Learned estimates of DFT results for possibly hypothetical materials (not first-principles results):

Task: estimate the ML-DFT (r2SCAN) result for SmMn2Zn2 [I4/mmm].
Answer: rigidity modulus 39.4 GPa

Task: estimate the ML-r2SCAN+rVV10 result for RbZn4P3(104) surface [P4/mmm] (from the bulk band edges).
Answer: valence band maximum below the vacuum level 3.98 eV

Q: What does ML-DFT (r2SCAN) give for La3Gd2O10 [P-3m1]?
A: The rigidity modulus is 49 GPa.

Task: estimate the ML-DFT (r2SCAN) result for CsTiP2S8 [P1].
Answer: ion-clamped dielectric constant (r²SCAN) 4.86

Task: estimate the ML-r2SCAN+rVV10 result for MnCdZn2Se4 [I-42m].
Answer: predicted VBM–CBM gap 1.51 eV

Q: What does ML-r2SCAN+rVV10 give for monoclinic ZrS3(001) with a cubic KBr(110) overlayer (remark: this method failed a lab check)?
A: The work of separation is 0.20 J m-2.

Q: What does ML-r2SCAN+rVV10 with HSE06 band edges give for Bi(0001) on an In2O3(0001) (corundum structure) substrate?
A: The n-SBH is -0.01 eV.

Q: What does ML-DFT (r2SCAN) give for ScNiRuIn [F-43m]?
A: The free-carrier plasma frequency is 2.64 eV.

Task: estimate the ML-r2SCAN+rVV10 result for Th4Co3Sb4P4(10-1) surface [C2/m].
Answer: work function Φ 4.09 eV

Task: estimate the ML-r2SCAN+D3 result for As–Sb–Te–Se glass (24 at.% As, 8 at.% Sb, 34 at.% Te and 34 at.% Se) (remark: a learned potential made the glass).
Answer: predicted Eg excluding tail states 1.20 eV

Q: What does ML-r2SCAN+rVV10 give for Co(0001) on SiC(110) (zinc blende structure) (remark: this method failed a lab check)?
A: The work of separation is 3.54 J m-2.

Q: What does ML-r2SCAN+rVV10 give for Zn4Hf2Te3(101) surface [P-4m2]?
A: The specific surface energy is 0.64 J m-2.

Q: What does ML-r2SCAN+rVV10 give for monolayer Sb2Te3 on Zn(10-10)?
A: The Wad (unrelaxed) is 0.45 J m-2.

Task: estimate the ML-r2SCAN+rVV10 result for non-crystalline Al–Ga (74 at.% Al and 26 at.% Ga) (remark: a learned potential made the glass).
Answer: ρ 4.22 g/cc

Q: What does ML-r2SCAN+rVV10 give for amorphous Hf34Si34Al17Sr15 oxide (remark: a learned potential made the glass)?
A: The elastic modulus is 93 GPa.

Task: estimate the ML-DFT (r2SCAN) result for Cu alloyed with S (T = 750 K).
Answer: ΔG_seg at grain boundaries -0.95 eV

Q: What does ML-r2SCAN with HSE06 band edges give for magnesium-site aluminum in CaMgGe2O6 [C2/c] (in the growth that favours it most) (remark: further charges may be stable)?
A: The defect formation enthalpy with the Fermi energy at midgap is -0.60 eV.

Q: What does ML-r2SCAN with HSE06 band edges give for scandium-site gold in ordered Sc0.25Ga0.75N [Cm] (remark: further charges may be stable)?
A: The ε(0/+1) − Ev is 1.18 eV.

Task: estimate the ML-r2SCAN+rVV10 result for orthorhombic Ir3Si4(100) with a tetragonal SnO2(110) overlayer, fit 2 (remark: this method failed a lab check).
Answer: work of separation 2.31 J m-2

Q: What does ML-r2SCAN+rVV10 give for Zr3BrCl7 [P3m1]?
A: The hole effective mass is 4.1 m_e.

Task: estimate the ML-hybrid DFT (HSE06) result for KScZrO4 [P-421m].
Answer: predicted VBM–CBM gap 5.03 eV

Task: estimate the ML-DFT (r2SCAN) result for YbY12Al5Rh3 [Fmm2].
Answer: free-carrier plasma frequency 1.55 eV

Q: What does ML-r2SCAN+U give for CuMgV2O6 [Amm2] (at 300 K)?
A: The isotopically pure lattice thermal conductivity is 4.7 W/(m·K).

Task: estimate the ML-DFT (r2SCAN) result for HfSiO4 with a Co3Pt metal gate (remark: a learned potential made the glass; this method failed a lab check).
Answer: WF_eff 4.75 eV

Task: estimate the ML-r2SCAN+rVV10 result for monoclinic InTaO4(110) with a cubic ZrO2(110) overlayer (remark: this method failed a lab check).
Answer: work of separation 2.80 J m-2

Task: estimate the ML-r2SCAN+rVV10 result for Rb3La3US8(01-12) surface [R-3m].
Answer: valence band maximum below the vacuum level 3.47 eV

Task: estimate the ML-r2SCAN+rVV10 with HSE06 band edges result for sulfur-site antimony in Ag2CdSnSeS3 [Cm] (in the growth that favours it most) (remark: further charges may be stable).
Answer: defect formation enthalpy with the Fermi energy at midgap 1.71 eV

Q: What does ML-DFT (r2SCAN) give for Nb3FePdPt3 [P-62m]?
A: The E_f is -0.50 eV/atom.

Q: What does ML-DFT (r2SCAN) give for Sr2Sc2O5 [Pbam]?
A: The static dielectric constant κ is 16.4.

Q: What does ML-r2SCAN+rVV10 give for the (10-12) surface of CaS [P63/mmc]?
A: The valence band maximum below the vacuum level is 4.50 eV.

Task: estimate the ML-r2SCAN+rVV10 result for Sb–Te–Se glass (41 at.% Sb, 20 at.% Te and 39 at.% Se) (remark: a learned potential made the glass).
Answer: formation energy E_f -0.11 eV/atom

Q: What does ML-DFT (r2SCAN) give for La3Zn3Cr5Ru3W4 [P4/mmm]?
A: The predicted VBM–CBM gap is 0.00 eV.